crystal & space group & functional & resistivity at 300 K [μΩ cm] \\
\hline
AlZnInB$_4$Mo$_4$ & Pmmn & ML-PBEsol & 29.7 \\